compound & space group & method & longitudinal sound speed [km/s] \\
\hline
tetragonal MgNi$_9$Si$_2$ & P4/mmm & ML-r²SCAN & 6.59 \\